Surrogate-model predictions

With ML-r2SCAN+rVV10, we obtain for Na(110) on MoN(0001) (δ-MoN structure) (remark: this method has passed no lab check, and failed one on pairs that react) a work of separation of 1.86 J/m².

With ML-r2SCAN+rVV10, we obtain for the HoTl(100)/barium carbonate (001) interface (remark: this method failed a lab check: work of separation) a work of separation of 1.34 J/m².

Calculations on the pentamolybdenum trisilicide (100)/AgYTe2(001) interface with ML-r2SCAN+rVV10 (remark: this method failed a lab check: work of separation) yield a work of separation of 1.66 J/m².

With ML-r2SCAN+rVV10, we obtain for Pnma TiSi(110) on F-43m GaP(100) (remark: this method failed a lab check: work of separation) a work of separation of 2.02 J/m².

Calculations on Pt(001) on Sr-ended SrVO3(001) (cubic perovskite structure) with ML-r2SCAN+rVV10 (remark: this method has passed no lab check, and failed one on pairs that react) yield a work of separation of 1.64 J/m².

With ML-r2SCAN+rVV10, we obtain for P6222 TaGe2(0001) on Cmcm Ca3VN3(010) (remark: this method failed a lab check: work of separation) a work of separation of 1.77 J/m².

Calculations on P63/mmc Ti3AlC2(0001) on Fd-3m LuRh2(110) with ML-r2SCAN+rVV10 yield a work of separation of 4.66 J/m².

With ML-r2SCAN+rVV10, we obtain for the iridium(111)/calcium titanate (001) interface (remark: this method failed a lab check: a work of adhesion's change between two substrates) a work of separation of 1.16 J/m².

With ML-r2SCAN+rVV10, we obtain for the zinc phosphide (001)/lead chlorofluoride (001) interface a work of separation of 0.47 J/m².

With ML-r2SCAN+rVV10, we obtain for the Mn2Au(110)/iridium(111) interface a work of separation of 4.43 J/m².

With ML-r2SCAN+rVV10, we obtain for P4/mbm Nb3Si2(100) on P63/mmc Os(0001) a work of separation of 4.55 J/m².

With ML-r2SCAN+rVV10, we obtain for the iridium(111)/β-MoTe2(001) interface a work of separation of 1.6 J/m².

With ML-r2SCAN+rVV10, we obtain for the tantalum carbide (100)/TiRe(100) interface a work of separation of 6.81 J/m².

With ML-r2SCAN+rVV10, we obtain for the lanthanum dihydride (111)/thorium(IV) nitride (0001) interface (remark: this method failed a lab check: work of separation) a work of separation of 2.03 J/m².

With ML-r2SCAN+rVV10, we obtain for the α-W(100)/V8N(100) interface a work of separation of 6.29 J/m².

With ML-r2SCAN+rVV10, we obtain for the Ti2GaN(0001)/NiSi3P4(102) interface (remark: this method failed a lab check: work of separation) a work of separation of 3.8 J/m².